Estimated by a model fitted to DFT

{"compound": "LaRu2(110)/Ni3Ge(100)", "method": "ML-r²SCAN+rVV10", "interface separation energy [J/m^2]": 4.29}
{"compound": "cubic La2O3(110)/Cu3VSe4(110)", "method": "ML-r²SCAN+rVV10", "interface separation energy [J/m^2]": 1.05}